Approximate values from a learned model for possibly hypothetical materials (not calculations):

Calculations on a US6Pb(100) slab (P4/mmm) with ML-RPBE yield a RPBE adsorption energy of H of 0.27 eV.
With ML-RPBE, we obtain for the (103) facet of Sb$_{4}$Se$_{3}$O$_{3}$ (P2$_{1}$/m, no. 11) a RPBE adsorption energy of O of 1.71 eV.
With ML-BEEF-vdW, on RPBE's structures, we obtain for the (110) surface of LaPt5Ge2 (Immm) a CO adsorption energy (BEEF-vdW) of -1.20 eV.
With an ML model of the study of adsorption in HSE06 (starting from r2SCAN's structures), we obtain for the (110) facet of TiCaGeO$_{5}$ (P$\bar{1}$, no. 2) an energy of adsorption of OH from the Heyd–Scuseria–Ernzerhof (HSE06) functional of 1.90 eV.
Calculations on the (100) facet of GaNiHo (Pnma, no. 62) with ML-RPBE yield a RPBE adsorption energy of H of -0.51 eV.
With ML-RPBE, we obtain for the (103) facet of Pt$_{7}$ZrSi$_{2}$ (I4/mmm, no. 139) a RPBE adsorption energy of H of -0.40 eV.
Calculations on the (201) facet of SnNi$_{2}$Pd$_{2}$ (P4/mbm, no. 127) with an ML model of the study of adsorption in HSE06 (starting from r2SCAN's structures) yield a HSE06 adsorption energy of H of -0.68 eV.
With an ML model of the study of adsorption in HSE06 (starting from r2SCAN's structures), we obtain for the (010) facet of Ag$_{8}$Cu$_{2}$Pd$_{5}$Hf$_{5}$ (P2/c, no. 13) a HSE06 adsorption energy of H of -0.53 eV.
With an ML model of the study of adsorption in HSE06+D4 (starting from r2SCAN's structures), we obtain for the (10$\bar{1}$0) facet of Hf$_{2}$PdTe$_{4}$ (P3m1, no. 156) a S* adsorption energy ΔE$_{ads}$ (hybrid DFT, HSE06+D4) of -1.39 eV.
With ML-RPBE, we obtain for the (0001) facet of CdN (R3m, no. 160) a RPBE adsorption energy of H of -0.41 eV.
Calculations on the (10$\bar{1}$0) facet of SSn (P6$_{3}$/mmc, no. 194) with ML-RPBE yield a *CO adsorption energy ΔE from RPBE of -0.05 eV.
Calculations on the (10$\bar{1}$2) facet of Ti$_{4}$SbC$_{3}$ (P6$_{3}$/mmc, no. 194) with ML-RPBE yield a RPBE adsorption energy of H of -0.71 eV.
With ML-r²SCAN, we obtain for the (11$\bar{2}$0) facet of Mo$_{6}$InTe$_{8}$ (R$\bar{3}$, no. 148) an O adsorption energy (r2SCAN) of 0.45 eV.
Calculations on the (10-11) surface of F3Bi8 (R-3) with ML-RPBE yield a RPBE adsorption energy of O of 0.70 eV.
With an ML model of the study of adsorption in HSE06+D4 (starting from r2SCAN+rVV10's structures), we obtain for the (010) facet of IrSiAs (Imm2, no. 44) a CO adsorption energy (HSE06+D4) of -1.39 eV.
Calculations on the (010) facet of MoCuO$_{4}$ (Imma, no. 74) with an ML model of the study of adsorption in HSE06 (starting from r2SCAN's structures) yield an energy of adsorption of COOH from the Heyd–Scuseria–Ernzerhof (HSE06) functional of 0.10 eV.
Calculations on the (110) facet of Fe$_{4}$TaTi (F$\bar{4}$3m, no. 216) with an ML model of the study of adsorption in HSE06 (starting from r2SCAN's structures) yield an energy of adsorption of H$_{2}$O from the Heyd–Scuseria–Ernzerhof (HSE06) functional of -0.92 eV.
Calculations on the (0001) facet of Ir$_{17}$Ta$_{2}$ (R$\bar{3}$m, no. 166) with ML-RPBE yield a RPBE adsorption energy of S of -1.79 eV.
With an ML model of the study of adsorption in HSE06+D4 (starting from r2SCAN's structures), we obtain for the (0001) facet of CdTl$_{2}$Sr$_{9}$ (R$\bar{3}$m, no. 166) a H* adsorption energy ΔE$_{ads}$ (hybrid DFT, HSE06+D4) of -0.81 eV.
With an ML model of the study of adsorption in HSE06 (starting from r2SCAN's structures), we obtain for the (10$\bar{1}$4) facet of GaInPd$_{4}$ (R$\bar{3}$, no. 148) an energy of adsorption of CO from the Heyd–Scuseria–Ernzerhof (HSE06) functional of -1.46 eV.
With an ML model of the study of adsorption in HSE06 (starting from r2SCAN's structures), we obtain for the (100) facet of AuCuNi (Cmcm, no. 63) a HSE06 adsorption energy of H of -0.32 eV.
Calculations on the (110) surface of Zn2Co3O8 (P4332) with an ML model of the study of adsorption in HSE06+D4 (starting from r2SCAN+rVV10's structures) yield an O* adsorption energy ΔE$_{ads}$ (hybrid DFT, HSE06+D4) of 2.81 eV.
Calculations on the (001) facet of Sn$_{6}$Co$_{3}$NiTe$_{6}$ (P1, no. 1) with ML-r²SCAN yield a F adsorption energy (r2SCAN) of -0.46 eV.
Calculations on the (11$\bar{2}$0) facet of HfMnO$_{3}$ (R3c, no. 161) with ML-RPBE yield a RPBE adsorption energy of Cl of -1.08 eV.